| crystal | space group | method | predicted gap slope with log volume [eV] |
|---|---|---|---|
| hexagonal Ba2La3ZnSe6O12F3 | P63 | ML-r2SCAN meta-GGA | 0.49 |
| Sr3GeTi2O9 | P-3m1 | ML-r2SCAN meta-GGA | -3.78 |
| Ca2PbSe3 | P-1 | ML-r2SCAN meta-GGA | 2.12 |
| monoclinic AgZn(PO4)2 | C2/m | ML-r2SCAN+U | -0.62 |
| CuAlO(PO4) | P-1 | ML-r2SCAN+U | 0.15 |
| rhombohedral BaGeF6 | R-3m | ML-r2SCAN meta-GGA | -3.99 |
| triclinic B10H16Ag2I4N4 | P-1 | ML-r2SCAN+rVV10 | 0.76 |
| trigonal CsLiZrCl6 (cesium lithium zirconium chloride) | P-31c | ML-r2SCAN+rVV10 | 0.17 |
| monoclinic Rb5GaF8 (rubidium gallium fluoride) | C2/m | ML-r2SCAN meta-GGA | -3.48 |
| K3CeSc3Se8 | R-3 | ML-r2SCAN+rVV10 | -0.02 |
| orthorhombic SrBi2O6 (strontium bismuth oxide) | Fddd | ML-r2SCAN meta-GGA | -2.45 |
| Cs2ZrF6 | P-3m1 | ML-r2SCAN meta-GGA | -0.07 |
| tetragonal MgGaAlS4 (magnesium gallium aluminum sulfide) | I-4 | ML-r2SCAN meta-GGA | -3.54 |
| monoclinic BiCu2BP2O10 | P21/m | ML-r2SCAN+U | 0.14 |
| monoclinic CuHf2O5 (copper hafnium oxide) | C2/c | ML-r2SCAN meta-GGA | 1.06 |
| monoclinic Li2HfTe3 (lithium hafnium telluride) | C2/m | ML-r2SCAN+rVV10 | 2.91 |